ML-r²SCAN predicts that Zn<sub>2</sub>Sc<sub>6</sub>CN (Fm-3m) has a bulk modulus of 103 GPa. ML-r²SCAN+rVV10 predicts that Sr4PSe2 (Cmcm) has a bulk modulus of 39.9 GPa. ML-r²SCAN+U gives NiBeO<sub>2</sub> (Fdd2) a bulk modulus of 183 GPa. ML-r²SCAN predicts that Rh<sub>7</sub>Sn<sub>12</sub>Ni<sub>14</sub> (R3m) has a bulk modulus of 159 GPa. ML-r²SCAN gives SnPtZr (P3<sub>2</sub>) a bulk modulus of 148 GPa. ML-r²SCAN predicts that AlNi<sub>2</sub>Sc<sub>3</sub> (P4/mmm) has a bulk modulus of 101 GPa. ML-r²SCAN gives ScTi<sub>3</sub> (Immm) a bulk modulus of 90 GPa. ML-r²SCAN gives In<sub>3</sub>Mg<sub>2</sub>Ir (P6<sub>3</sub>/mmc) a bulk modulus of 80 GPa. ML-r²SCAN predicts that Hf<sub>3</sub>Nd<sub>3</sub>PbSbS<sub>14</sub> (P3<sub>1</sub>21) has a bulk modulus of 60 GPa. ML-r²SCAN gives Ti<sub>4</sub>P<sub>3</sub> (I-43d) a bulk modulus of 157 GPa. ML-r²SCAN predicts that Rb<sub>2</sub>NiAs<sub>3</sub> (R-3m) has a bulk modulus of 23.0 GPa. ML-r²SCAN+rVV10 gives CuNi<sub>2</sub>Sc<sub>6</sub> (Immm) a bulk modulus of 82 GPa.